The numbers that follow are not calculations or measurements: all are machine-learned estimates of what the specified method would give. Some random noise has been added.

Based on ML-HSE06, the interstitial detachment energy (cost of moving the added interstitial far from the cluster, all species neutral) for W at an interstitial site added to a single Bi2V defect in silicon is estimated at 2.1 eV.
With exchange and correlation described by ML-HSE06, the defect-pair binding energy for Nb substituting for Ge and one H atom in place of a host Ge atom side by side in Ge (Fd-3m) (remark: all defects neutral) is 2.57 eV.
ML-HSE06 | interstitial Ni next to substitutional Ta on the Si site in SiGe | binding energy (cost of moving the two defects far apart, all species neutral) | 1.2 eV
Turning to an interstitial Nb atom in the first coordination shell of a substitutional Ru atom in Si, the ML-HSE06 pairing energy (isolated neutral defects minus neutral pair, positive if bound) amounts to 1.60 eV.
Our ML-HSE06 estimate of the binding energy (drop in energy from two distant neutral defects to one neutral pair) for the 1NN complex of an interstitial Hf atom with one Cu atom in place of a host Ge atom in SiGe is 2.60 eV.
Property: interstitial trapping energy (energy before capture minus energy after, neutral charge states throughout); system: a vacancy decorated with two As on adjacent substitutional sites in silicon after capturing interstitial Co; ML-HSE06 value: 3.3 eV.
